ML estimates (not calculations):

* WTl2CaO7 [P2_1/c]: ML-DFT (r2SCAN) (remark: without LO-TO splitting) highest-frequency Γ mode without LO–TO splitting 811 1/cm